Within ML-r2SCAN, TlYGeS4 [P2_1/m, no. 11] is found to have a highest longitudinal-optic (LO) polar mode frequency of 430 1/cm.
barium iridium carbide (Ba6IrC) [C2/m, no. 12] was studied in ML-r2SCAN+rVV10, where its Im ε_inter at ħω = 1 eV equals 16.
ZrPt2Mn [F-43m] was studied in ML-r2SCAN, where its lowest plasmon frequency equals 13 eV.
Within ML-r2SCAN, V2Fe2Te3Ir2Se8 [P2_1/c, no. 14] is found to have an ω_p,max of 1.2 eV.
Sr2Y2Sb2As [R3] was studied in ML-r2SCAN+rVV10, where its resistivity–mean free path product along the best axis equals 37 ×10⁻¹⁶ Ω m².
Ca3V2SbO9 [P2_1, no. 4] was studied in ML-r2SCAN, where its density of states effective mass of holes equals 6 m₀.
Li12Cu36Po5Se2 [P-3, no. 147] was studied in ML-r2SCAN, where its cohesion energy equals 3.3 eV per atom.
La2AgAl [Imm2] was studied in ML-r2SCAN, where its localized surface plasmon resonance quality factor −ε_1/ε_2 at 633 nm equals 0.3.
Rh6ZnPd intermetallic [C2/m, no. 12] was studied in ML-r2SCAN, where its reflectance at the dip equals 71 %.
Within ML-r2SCAN+rVV10, Fe3C(110) on a CdF2(110) substrate, lattice match 3 is found to have a shortest nearest-neighbour distance across the interface of 2.0 Å.
Sr5AsH8I5F6 [P21/c] was studied in ML-r2SCAN+SOC, where its energy separation of the spin-split conduction bands equals 0 meV.
Ba2ScBeV3O13 [R-3, no. 148] was studied in ML-r2SCAN, where its energy offset of the next same-spin conduction band equals 0.2 eV.
Co11Si5 [Pm-3m] was studied in ML-r2SCAN, where its electron spin polarisation at ε_F equals -5 %.
Within ML-r2SCAN, Sr3Al5HO11 [R3] is found to have a Pugh's ductility index (B/G) of 1.9.
SrTiOF4 [Pbcm] was studied in ML-r2SCAN, where its highest lattice vibrational frequency equals 855 1/cm.
Within ML-r2SCAN, Co3Cu intermetallic [Pnma, no. 62] (remark: probably metallic, and in good metals electrons carry most of the heat) is found to have a minimum lattice thermal conductivity of 1.3 W/(m·K).
Within ML-r2SCAN, Mg2Cu7BTe6S4 [P-3m1, no. 164] is found to have a largest site-resolved magnetic moment of 0.13 μB.
Na3VO4 [P63] was studied in ML-r2SCAN shifted to the HSE06 gap, where its real part of the refractive index at 589 nm with the electric field perpendicular to c equals 1.7.
Within ML-r2SCAN+rVV10 shifted to the HSE06 gap, CsAsPo2 [R-3m, no. 166] is found to have an optical birefringence (λ → ∞) of 0.9.
Within ML-r2SCAN+rVV10, nickel gallium telluride (NiGaTe3) [P-1, no. 2] is found to have a stiffness matrix element C12 of 19 GPa.
Within ML-r2SCAN, lanthanum bismuth sulfide (La2Bi2S) [R-3m, no. 166] is found to have a lowest plasmon frequency of 13 eV.
hafnium chromium arsenide (HfCrAs2) [P-3m1, no. 164] was studied in ML-r2SCAN, where its reflectance at a wavelength of 550 nm equals 43 %.
Sc2Ca9Y intermetallic [R3m, no. 160] was studied in ML-r2SCAN, where its Im ε_inter at ħω = 0.5 eV equals 74.
Within ML-r2SCAN, MgNi8 intermetallic [I4/mmm, no. 139] is found to have an Im ε_inter at ħω = 0.5 eV of 81.